Cmcm SrSn(010) on P4/mmm MnPd(110)
functional: ML-r²SCAN+rVV10
minimum atom–atom distance between film and substrate: 2.80 angstrom

trigonal CuFe<sub>12</sub>GaAl<sub>3</sub>Sr<sub>6</sub> (space group P3m1, no. 156)
functional: ML-DFT (r2SCAN)
largest principal plasma frequency: 2.59 eV